Rough figures, taken from calculations and perturbed at random.

Approximate DFT-r2SCAN charge-state transition level (-3/-2) referenced to the VBM for the (N_S–Ti_Mo) defect complex in molybdenite (MoS₂) (P6₃/mmc, No. 194) (remark: N_S–Ti_Mo(-3) may not be converged; at or just beyond a band edge in HSE06): 1.11 eV.
Method: approximate DFT-r2SCAN; property: lowest total energy found for defects 4.5 Å apart minus that of the nearest pair in the +2 charge state; structure: the (S_N–S_N) defect complex in GaN; value: about -0.32 eV.
Note that the approximate DFT-HSE06 charge-state transition level (-1/0) referenced to the VBM for the (Ca_Zr–Sc_Zr) defect complex in m-O₂Zr (remark: the host may rearrange around Ca_Zr–Sc_Zr(0); the host may rearrange around Ca_Zr–Sc_Zr(-1)) is about 0.8 eV.
When the Si₀.₅Ge₀.₅/Si(001) heterojunction with H incorporated interstitially at the interface (2D concentration of 0.84×10¹⁴ atoms per cm²) (remark: the alloy is an ordered stand-in) is treated with approximate DFT-r2SCAN, the dopant segregation energy (interface minus Si bulk) is about -0.01 eV.
For a (20-23) grain boundary in Ru with C in hole 2 and S for its tight atom, we find the approximate DFT-r2SCAN per-defect segregation energy to be -0.8 eV.
The approximate DFT-r2SCAN lowest total energy found for defects 4.9 Å apart minus that of the nearest pair in the -2 charge state for the (C_P–Zn_In) defect complex in InP is -0.45 eV.
Next is the hexagonal AuSn(101̄1)/trigonal PtS₂(0001) interface (remark: this method failed a lab check: work of separation), where approximate r2SCAN+rVV10 puts the work of separation at about 1.01 J/m^2.
Property: dopant energy at the interface relative to that in bulk In₀.₅Ga₀.₅P; system: Sn_Ga or Sn_In at the In₀.₅Ga₀.₅P/GaAs(001) interface (2D concentration of 1.56×10¹⁴ atoms per cm²); approximate DFT-HSE06 value: about -0.14 eV.
The value we adopt for the approximate DFT-r2SCAN ΔE vs. main interface site (Ge site, Ge interior) of N in place of Ge or Si at the interface of Ge on Si(111) (1.95×10¹⁴ per cm²) (remark: another sort of site lies lower) is 0.6 eV.
Result for the (As_Ga–O_As) defect complex in AsGa, approximate DFT-HSE06 level, E_b (neutral pair from neutral constituents, positive if bound): 1.36 eV.
The entry for the (Sn_Ga–W_In) defect complex in GaInO₄Zn (P2/m, No. 10, ordered alloy) (remark: Sn_Ga–W_In(+2) can rearrange into a lower defect) records the approximate DFT-HSE06 E_b (neutral pair from neutral constituents, positive if bound) as about -0.7 eV.
The approximate r2SCAN+rVV10 functional places the work of separation for Pd(111) on top of NbN(001) at 3.11 J/m^2.
The table lists the approximate DFT-r2SCAN lowest total energy found for defects 4.41 Å apart minus that of the nearest pair in the +1 charge state for the (K_Sn–V_O) defect complex in tetragonal OSn as -0.05 eV.
The E_b (Ga_Al× + V_O× ⇌ (Ga_Al-V_O)×, positive if bound) that approximate DFT-HSE06 assigns to Ga on Al's site next to a vacancy of O in α-Al2O3 (R-3c) is about 1.5 eV.
The short answer is that the approximate DFT-r2SCAN charge-state transition level (0/+1) referenced to the VBM for the point defect Ca_Al in AlN is 0.13 eV.
